| Crystal | Method | Remark | Result |
|---|---|---|---|
| titanium nitride (001) coating on polar orthorhombic hafnia-structured zirconia (100) | ML-r2SCAN+rVV10 | this method failed a lab check | W_sep 1.64 J m⁻² |
| Fd-3m Bi2Ru2O7(100) on P-4m2 AlInAs2(001) [zincblende (100)] | ML-r2SCAN+rVV10 with HSE06 band edges | this method failed a lab check | φBn 0.85 eV |
| glassy lanthanum silicon oxynitride (Si/(La+Si) = 0.35, N/(N+O) = 0.27) | ML-r²SCAN | a learned potential made the glass | estimated Eg including tail states 3.05 eV |
| Fm-3m ScSb(100) on P42/mnm MgH2(110), fit 2 | ML-r2SCAN+rVV10 | this method failed a lab check | W_sep 0.62 J m⁻² |